Estimates for ideal, clean interfaces

Crystal	Functional	Work of separation [J/m²]
F-43m BeS(111)B on R-3m KDyS2(0001)	ML-estimated r2SCAN+rVV10	0.38
Nb(110)/SrSn(111)	ML-estimated r2SCAN+rVV10	1.97
Mo(110)/CuAu3(110)	ML-estimated r2SCAN+rVV10	3.63
TiAlN2(001) [rock salt (100)]/Ta2C(10-10)	ML-estimated r2SCAN+rVV10	3.27